Compound; Functional; Remark; Form. energy [eV per atom]
Te0.5As0.32Ga0.18 glass; ML-r2SCAN+D3; a learned potential made the glass; -0.1